ML estimates for known or invented materials:

Ag2CaGeS4 (space group I222); ML-DFT-HSE06; ε_inf: 5.87
CaFI (space group P4/nmm); ML-r2SCAN+U+rVV10; valence-band hole effective mass: 1.23 m_e
monolayer Sb2Te3 on VN(100); ML-r2SCAN+rVV10 with HSE06 band edges (remark: this method failed a lab check); Schottky barrier to the conduction band: -0.31 eV
Pd2As on AlGaN2(0001); ML-r2SCAN with HSE06 band edges (remark: this method failed a lab check); Schottky barrier to the conduction band: 1.77 eV
BaNa3Nb4Cu8O22 (space group Im-3), (310) surface; ML-DFT-r2SCAN; surface energy σ: 1.06 J m⁻²
NiRh2Zn (201) surface (space group P42/mmc); ML-DFT-r2SCAN; E_vac − EF: 4.75 eV
LiGeSi3As4 (space group Immm), Sc on Ge's site, in the growth that favours it most; ML-r2SCAN+rVV10 with HSE06 band edges (remark: further charges may be stable); formation energy with the Fermi level at midgap: 1.88 eV
AlBe2SbTe2 (space group Imm2); ML-r2SCAN+rVV10; ΔHf: -0.34 eV/atom
Cd6O8Pd (211) surface (space group Fm-3m); an ML model of the study of adsorption in HSE06 (starting from r2SCAN+rVV10's structures); S adsorption energy (HSE06): -0.61 eV
interface of In0.5Ga0.5As0.0625Sb0.9375 with Ga0.5625Al0.4375Sb, coherently strained to (001)-oriented AlP0.125Sb0.875; ML-HSE06 + SOC (remark: this method failed a lab check); Ev(In0.5Ga0.5As0.0625Sb0.9375) - Ev(Al0.4375Ga0.5625Sb): 0.31 eV
Ba2NbAlPt3S12 (space group P1), Ba migration by the interstitial mechanism, charge: 2, path: the easiest; ML-r2SCAN on a learned potential's paths; migration barrier: 1.10 eV
amorphous SiO2/HfO2 with an oxide layer of 50% Ba and 50% Sn; ML-DFT-r2SCAN (remark: a learned potential made the glass; this method failed a lab check; the HfO2 is largely crystalline); threshold voltage shift: -0.796 V
C4InNb3SbY3 (space group R3m); ML-DFT-PBEsol; shear modulus μ: 78 GPa
CuPdSr3 (space group P21/m); ML-DFT-r2SCAN; bulk modulus K: 25.2 GPa
amorphous silicon lanthanum strontium oxynitride (La/(Si+La+Sr) = 0.28, Sr/(Si+La+Sr) = 0.12, N/(N+O) = 0.55); ML-DFT-r2SCAN (remark: a learned potential made the glass); static dielectric constant: 14.3
HfO2(010) [Pbca] on orthorhombic CsPbBr3(010); ML-r2SCAN+rVV10 with HSE06 band edges; Ev(HfO2) - Ev(CsPbBr3): -2.84 eV